| Crystal | Space group | Functional | Predicted optical absorption onset relative to E_g [eV] |
|---|---|---|---|
| sodium disilicate | Cmme, #67 | ML-r2SCAN shifted to the HSE06 gap | 0.54 |
| Bi5O4(TeO3)2Br3 | C2/m, #12 | ML-r2SCAN shifted to the HSE06 gap | 0.28 |
| K2NaScBi2 | P-1, #2 | ML-r2SCAN+rVV10 shifted to the HSE06 gap | 0.26 |
| RbKTiO3 | P21/m, #11 | ML-r2SCAN shifted to the HSE06 gap | 0.10 |
| CsSr12UO17 | P21/c, #14 | ML-r2SCAN shifted to the HSE06 gap | 1.11 |
| Li3V3MoO12 | Cc, #9 | ML-r2SCAN shifted to the HSE06 gap | 0.09 |
| ZnInRhO4 | Imma, #74 | ML-r2SCAN shifted to the HSE06 gap | 0.76 |
| ZnSbF5 | Cc, #9 | ML-r2SCAN shifted to the HSE06 gap | 0.23 |